{"compound": "AlNi electrode on amorphous SiO2", "method": "ML-r²SCAN", "remark": "a learned potential made the glass; this method failed a lab check", "effective work function [eV]": 4.12}
{"compound": "HfBe6Ni9AgRu2", "space_group": "P1", "system": "neutral vacancy on the Hf sublattice, Hf-rich", "method": "ML-r²SCAN", "formation energy [eV]": 3.71}
{"compound": "Ti31S32", "space_group": "Cm", "method": "ML-r²SCAN", "predicted band gap [eV]": 0.00}
{"compound": "Cr(110)–scheelite-structured HfGeO4(112) interface", "method": "ML-r2SCAN+rVV10", "remark": "this method failed a lab check", "work of separation [J/m²]": 2.64}
{"compound": "K2UI2Br4", "space_group": "C2/m", "method": "ML-r2SCAN+U+rVV10", "mean electron effective mass [m_e]": 18.0}
{"compound": "1L SnSe in contact with NbS2", "method": "ML-r2SCAN+rVV10 with HSE06 band edges", "remark": "this method failed a lab check", "electron barrier [eV]": 1.55}
{"compound": "amorphous MgO-Al2O3-Ta2O5 (21.7 mol% Al2O3 and 5.7 mol% Ta2O5, balance MgO)", "method": "ML-r²SCAN", "remark": "a learned potential made the glass", "formation energy [eV/atom]": -2.95}
{"compound": "Y2IrRh2 (110)", "space_group": "Cmce", "method": "ML-r²SCAN", "work function [eV]": 3.40}